Approximate values from a learned model for possibly hypothetical materials:

monoclinic LaTaOF$_6$ in No. 4 was studied in ML-r2SCAN, where its estimated E$_g$ equals 5.65 eV.

Ca2MgYInSiS8 in No. 11 was studied in ML-r2SCAN, where its estimated E$_g$ equals 2.59 eV.